formula	space group	system	method	remark	result
ThSiIn	P-62m	-	ML-PBEsol+SOC	-	resistivity at 300 K 60 μΩ cm
ZnAsO3F	P212121	-	ML-r²SCAN+rVV10	-	bulk modulus 67 GPa
Zn2Si3O8	P21	-	ML-r²SCAN	without LO-TO splitting	top optical phonon 1143 cm⁻¹
Ca3InAlO6	R3m	evaluated at temperature T = 300 K	ML-r²SCAN	-	isotopically pure lattice thermal conductivity 4.1 W/(m K)